Output of a DFT surrogate for real and hypothetical materials (not first-principles results):

Y3Ni2Be2Si4 (space group Immm)
functional: ML-r²SCAN
shear modulus: 85 GPa

P3₁21 AlAsO₄(0001) deposited on Pm3̄m BaZrO₃(100)
functional: ML-r²SCAN+rVV10 with HSE06 band edges
valence band discontinuity ΔE_v (positive if higher in AlAsO₄): -1.93 eV

Fe₅₂P₁₈Y₃₀ metallic glass
functional: ML-r²SCAN
remark: a learned potential made the glass; the modulus is about 15% above a fully relaxed glass's
Young's modulus of elasticity: 87 GPa

BeTe(001) with a Ta₂Si overlayer
functional: ML-r²SCAN
interfacial energy σ: 1.65 J/m2